## intermetallic Au3Nb2Ni (#123)
ML-r²SCAN results
ρλ product along the best axis: 7.4 ×10⁻¹⁶ Ω m²

## intermetallic SrCu2In3 (#191)
ML-r²SCAN results
ρλ product along the best axis: 13.9 ×10⁻¹⁶ Ω m²

## intermetallic Y2Pt2Zn (#71)
ML-r²SCAN results
ρλ product along the best axis: 9.7 ×10⁻¹⁶ Ω m²

## intermetallic Sr3Co4Rh2 (#12)
ML-r²SCAN results
ρλ product along the best axis: 19.0 ×10⁻¹⁶ Ω m²